Crystal  Space group  Method  Remark  Result
Ta3N5(110) with a Re(0001) overlayer  -  ML-r2SCAN+rVV10  this method failed a lab check  work of separation 2.32 J/m²
Am1 Br3 O1  C2/m  ML-HSE06  -  estimated band gap 0.25 eV
junction between In0.4375Ga0.5625As0.3125Sb0.6875 and In0.75Al0.125Ga0.125As0.8125Sb0.1875 on InAs(001)  -  ML-HSE06 with spin–orbit coupling  this method failed a lab check  hole barrier from the first layer into the second 0.39 eV
K6SBr4  P4/mnc  ML-r2SCAN+rVV10  -  hole mass 4.6 m_e